Approximate values: calculated results with some random noise added.

According to approximate HSE06, the binding energy (Sc$_{\mathrm{Hf}}$′ + W$_{\mathrm{Hf}}^{×}$ → (Sc$_{\mathrm{Hf}}$-W$_{\mathrm{Hf}}$)′, isolated defects minus complex) for Sc on Hf's site next to W on Hf's site in monoclinic HfO2 (P21/c) equals about 0.42 eV.
In the case of Ga on Sn's site next to Zn on Sn's site in rutile SnO2 (P42/mnm) (remark: the host may rearrange around Ga_Sn–Zn_Sn(-1)), the binding energy (E$_{F}$ at midgap, isolated defects minus complex) from approximate HSE06 is about -0.29 eV.
For the binding energy (Ge$_{\mathrm{Si}}^{×}$ + H$_{\mathrm{i}}^{•}$ → (Ge$_{\mathrm{Si}}$-H$_{\mathrm{i}}$)$^{•}$, isolated defects minus complex) of Ge on Si's site next to interstitial H in alpha-quartz SiO2 (P3221), approximate r2SCAN yields -0.29 eV.
The approximate HSE06 number for the binding energy (Mg$_{\mathrm{Al}}^{•}$ + H$_{\mathrm{i}}^{•}$ → (Mg$_{\mathrm{Al}}$-H$_{\mathrm{i}}$)$^{••}$, isolated defects minus complex) of the hydrogen-magnesium pair (H$_{\mathrm{i}}$–Mg$_{\mathrm{Al}}$) in alpha-aluminum(III) oxide (R$\bar{3}$c) is 0.58 eV.
The approximate r2SCAN data give the binding energy (O$_{\mathrm{N}}^{•}$ + S$_{\mathrm{N}}^{•}$ → (O$_{\mathrm{N}}$-S$_{\mathrm{N}}$)$^{••}$, isolated defects minus complex) for O on N's site next to S on N's site in BN (F-43m) as about -0.95 eV.
Entry for the yttrium-carbon pair (YAl–CAl) in alpha-aluminum(III) oxide: approximate r2SCAN binding energy (C$_{\mathrm{Al}}^{•}$ + Y$_{\mathrm{Al}}^{×}$ → (C$_{\mathrm{Al}}$-Y$_{\mathrm{Al}}$)$^{•}$, isolated defects minus complex) = 0.66 eV.
The entry for Zr on Hf's site next to interstitial Cu in monoclinic HfO2 (P21/c) records the approximate r2SCAN binding energy (Zr$_{\mathrm{Hf}}^{×}$ + Cu$_{\mathrm{i}}^{•}$ → (Zr$_{\mathrm{Hf}}$-Cu$_{\mathrm{i}}$)$^{•}$, isolated defects minus complex) as about -0.1 eV.
According to approximate HSE06, the binding energy (E$_{F}$ at the VBM, isolated defects minus complex) for C on Al's site next to C on Al's site in α-Al2O3 (R-3c) equals 0.00 eV.
For the oxygen-sodium pair (OF–NaCa) in fluorite calcium difluoride, the binding energy (Na$_{\mathrm{Ca}}$′ + O$_{\mathrm{F}}$′ → (Na$_{\mathrm{Ca}}$-O$_{\mathrm{F}}$)′′, isolated defects minus complex) at the approximate r2SCAN level of theory is about -1.4 eV.
The value we adopt for the approximate r2SCAN binding energy (F$_{\mathrm{O}}$′ + F$_{\mathrm{i}}$′ → (F$_{\mathrm{O}}$-F$_{\mathrm{i}}$)′′, isolated defects minus complex) of F on O's site next to interstitial F in alpha-quartz SiO2 (P3221) (remark: F_i can rearrange into a lower defect) is -0.37 eV.
Within the approximate r2SCAN approximation, the binding energy (O$_{\mathrm{C}}^{×}$ + S$_{\mathrm{C}}^{×}$ → (O$_{\mathrm{C}}$-S$_{\mathrm{C}}$)$^{×}$, isolated defects minus complex) for the sulfur-oxygen pair (SC–OC) in 4H-carborundum (P6$_{3}$mc) takes the value about 0.85 eV.
Turning to C on O's site next to Mg on Al's site in α-Al2O3 (R-3c) (remark: C_O–Mg_Al(-3) has rearranged away from the named sites), the approximate r2SCAN binding energy (C$_{\mathrm{O}}$′′ + Mg$_{\mathrm{Al}}$′ → (C$_{\mathrm{O}}$-Mg$_{\mathrm{Al}}$)′′′, isolated defects minus complex) amounts to about -0.83 eV.
Result for the tin-hafnium pair (SnSi–HfSi) in α-quartz silicon(IV) oxide, approximate PBE0 level, binding energy (Hf$_{\mathrm{Si}}^{×}$ + Sn$_{\mathrm{Si}}^{×}$ → (Hf$_{\mathrm{Si}}$-Sn$_{\mathrm{Si}}$)$^{×}$, isolated defects minus complex): -0.09 eV.
According to approximate HSE06, the binding energy (Fermi level at the host's own trapped hole's level, isolated defects minus complex) for the zirconium-zinc pair (ZrIn–ZnIn) in bixbyite diindium trioxide (Ia$\bar{3}$) (remark: the host may rearrange around Zn_In(+1)) equals about -0.20 eV.
The approximate r2SCAN binding energy (As$_{\mathrm{N}}^{×}$ + B$_{\mathrm{Ga}}^{×}$ → (As$_{\mathrm{N}}$-B$_{\mathrm{Ga}}$)$^{×}$, isolated defects minus complex) for As on N's site next to B on Ga's site in wurtzite GaN (P63mc) is about 1.2 eV.
As for the vacancy-phosphorus pair (VCd–PTe) in cadmium(II) telluride (remark: the host may rearrange around P_Te–v_Cd(+1); P_Te–v_Cd can rearrange into a lower defect; the host may rearrange around P_Te(+1)), the binding energy (P$_{\mathrm{Te}}^{•}$ + V$_{\mathrm{Cd}}^{×}$ → (P$_{\mathrm{Te}}$-V$_{\mathrm{Cd}}$)$^{•}$, isolated defects minus complex) with approximate HSE06 comes out at about 1.29 eV.
Next is the vacancy-zirconium pair (VLa–ZrLa) in A-lanthanum sesquioxide, where approximate PBE0 puts the binding energy (Zr$_{\mathrm{La}}^{•}$ + V$_{\mathrm{La}}$′′′ → (Zr$_{\mathrm{La}}$-V$_{\mathrm{La}}$)′′, isolated defects minus complex) at about 0.36 eV.
